Learned estimates of DFT results for materials that may not exist (not first-principles results)

Ba(110) in contact with rhombohedral oxyfluoride-type YOF(0001) was studied in ML-r²SCAN+rVV10 with HSE06 band edges, where its Schottky barrier Φn equals 1.0 eV.

V(110) in contact with In2O3(110) (bixbyite type) was studied in ML-r²SCAN+rVV10 with HSE06 band edges, where its Schottky barrier Φn equals -0.6 eV.

Within ML-r²SCAN+rVV10 with HSE06 band edges, CuZn(110) in contact with orthorhombic perovskite-type SrHfO3(001) is found to have a Schottky barrier Φn of 2.2 eV.

Rh(111) in contact with M′-fergusonite-type YTaO4(−111) was studied in ML-r²SCAN+rVV10 with HSE06 band edges, where its Schottky barrier Φn equals 2.3 eV.

Within ML-r²SCAN+rVV10 with HSE06 band edges, CuAu(101) on ZrO2(−111) (baddeleyite structure) is found to have a Schottky barrier Φn of 1.7 eV.

Within ML-r²SCAN+rVV10 with HSE06 band edges, Sr(111) in contact with orthorhombic perovskite-type NaTaO3(010) is found to have a Schottky barrier Φn of -0.1 eV.

Ir(111) in contact with wurtzite-type GaN(11−20) was studied in ML-r²SCAN+rVV10 with HSE06 band edges, where its Schottky barrier Φn equals 1.5 eV.

Within ML-r²SCAN+rVV10 with HSE06 band edges, Ag(111) on LiTaO3(11−20) (lithium niobate structure) is found to have a Schottky barrier Φn of 1.2 eV.